Source of all values: a machine-learned model estimating the named method's output, not calculations or measurements. Some random noise has been added.

As for a Hfᵢ-La(Sn) pair in tetragonal stannous oxide, the pairing energy for neutral pair from neutral constituents (positive means attraction) with ML-estimated HSE06 comes out at about 0.3 eV.
The segregation energy that ML-estimated r2SCAN assigns to interstitial Hf at the interface of Si(100) with an overlayer of YH₂ (relaxed from COD 9009050) (remark: an idealized interface) is -1.80 eV.
ML-estimated HSE06 predicts the pair binding energy (neutral defects, energy cost of separating the pair) for Ag on Ge's site next to Bi on Si's site in zinc-blende SiGe (F-43m, an ordered alloy) to be about 1.7 eV.
At the ML-estimated HSE06 level, the E_bind for neutral defects (> 0 is attractive) for a F–Cl defect pair (F_O–Cl_O) in wurtzite zinc oxide is 0.0 eV.
For reference, the ML-estimated r2SCAN segregation energy per atom (most stable interface position minus a position inside the semiconductor) for the Ir₂Si (Co2Si type)/Si(111) interface with C occupying one Si site (remark: an idealized interface) is about -0.4 eV.
